## CaMgSn2N4 (Cc, no. 9), temperature: 300
ML-r²SCAN+rVV10 results
isotope-pure κph at T = 300 K, averaged over directions (BTE, r2SCAN): 15 W/(m K)

## ZrVAs2O6 (C2/c), at 300 K
ML-r²SCAN+U results
κL (isotopically pure): 5 W/(m K)

## Cs3RbGa3H10 (Fm-3m, no. 225), at T = 300 K
ML-r²SCAN results
κL (isotopically pure): 0.7 W/(m K)

## Cs3ZrTlCr4P6S25 (P-1, no. 2), at T = 300 K
ML-r²SCAN results
κL (isotopically pure): 0.5 W/(m K)

## Li2SnTeO6 (P-31c, no. 163), at T = 300 K
ML-r²SCAN results
κL (isotopically pure): 4 W/(m K)

## Mg2BeO3 (Pnma, no. 62)
ML-r²SCAN results
isotope-pure κph at T = 300 K, averaged over directions (BTE, r2SCAN): 17 W/(m K)

## NbGa2Cu3B2O8 (P-1, no. 2), at T = 300 K
ML-r²SCAN+U results
κL (isotopically pure): 4 W/(m K)

## MgY2O4 (Fd-3m)
ML-r²SCAN results
isotope-pure κph at T = 300 K, averaged over directions (BTE, r2SCAN): 14 W/(m K)

## Ag2CdZn3Ga2O8 (P1)
ML-r²SCAN+rVV10 results
isotope-pure κph at T = 300 K, averaged over directions (BTE, r2SCAN): 1.7 W/(m K)

## TiRhZnAl (F-43m, no. 216), at T = 300 K
ML-r²SCAN results
κL (isotopically pure): 8 W/(m K)

## MgSe (magnesium selenide) (P4222, no. 93), at T = 300 K
ML-r²SCAN results
κL (isotopically pure): 10 W/(m K)

## Li2MgSnS4 (I-4, no. 82), at T = 300 K
ML-r²SCAN results
κL (isotopically pure): 8 W/(m K)